hexagonal Ba₃Hf₂GeO₉ (No. 194), at 300 K by ML-r2SCAN meta-GGA → monoisotopic lattice thermal conductivity 5 W/m-K
hexagonal Pb₂(PrO₃)F (No. 176), at 300 K by ML-r2SCAN meta-GGA → monoisotopic lattice thermal conductivity 1.8 W/m-K
trigonal ordered Mg₀.₈Cd₀.₂Se₀.₁S₀.₉ (No. 156), temperature: 300 by ML-r2SCAN meta-GGA → isotope-pure κph at room temperature, averaged over directions (BTE, r2SCAN) 12 W/m-K
monoclinic YbOF (No. 12), at 300 K by ML-r2SCAN+U → monoisotopic lattice thermal conductivity 8 W/m-K